Estimated by a model fitted to DFT

With ML-HSE06, we obtain for N migration by the interstitial mechanism in YOF (R-3m) (rhombohedral, charge -1) a migration barrier of 1.61 eV.

With ML-r2SCAN, we obtain for Ca substituting Ti and migrating via a Ti vacancy in hcp Ti a migration enthalpy of 1.05 eV.

With ML-estimated r2SCAN, we obtain for interstitial rhenium diffusion in SnO2 (P42/mnm) (rutile, charge +2) a kinetic barrier to long-range diffusion of 1.28 eV.

With surrogate HSE06, we obtain for migration of interstitial Ni in BAs (F-43m) (zinc-blende, charge +2) a migration barrier of 1.78 eV.

With estimated HSE06, we obtain for the Mo interstitial in charge state +4 in zinc-blende ZnS an energy barrier for diffusion (excluding formation) of 1.61 eV.

Calculations on interstitial Be in charge state +2 in GeO2 (P42/mnm) (rutile) with ML-predicted HSE06 yield a hopping barrier for long-range diffusion of 0.65 eV.

Calculations on Ti migration by the vacancy mechanism in ZnO (P63mc) (wurtzite, on Zn's site, paired with a vacancy of Zn, charge -2) with surrogate r2SCAN yield an activation energy for migration of 1.51 eV.

With ML-predicted r2SCAN, we obtain for B_int [+1] in ZrO2 (P21/c) (monoclinic) a diffusion barrier of 1.3 eV.

With estimated r2SCAN, we obtain for B on Ta moving with a neighbouring V_Ta in TaN (WC-type) a migration enthalpy of 3.31 eV.

Calculations on the +1 state of interstitially diffusing Mn in Si2N2O (orthorhombic) with surrogate r2SCAN yield an activation energy for migration of 0.33 eV.

With ML-estimated r2SCAN, we obtain for the -3 state of the interstitial N atom in monoclinic HfO2 a migration barrier of 2.32 eV.

Calculations on interstitial Te diffusion in Ge (Fd-3m) (diamond-cubic, charge 0) with estimated r2SCAN yield a migration energy of 1.29 eV.

With estimated HSE06, we obtain for Ti substituting Si and migrating via a Si vacancy, q = +1 in Si (diamond-cubic) a migration enthalpy of 1.92 eV.

With surrogate r2SCAN, we obtain for S_Au with a neighbouring V_Au in Au (fcc) a rate-limiting migration barrier of 0.29 eV.

With surrogate HSE06, we obtain for Ni_Al–V_Al pair in the -2 charge state in AlN (wurtzite) a long-range migration barrier of 2.56 eV.

Calculations on migration of interstitial Br in CaF2 (Fm-3m) (fluorite-type, charge -1) with estimated r2SCAN yield a long-range migration barrier of 1.34 eV.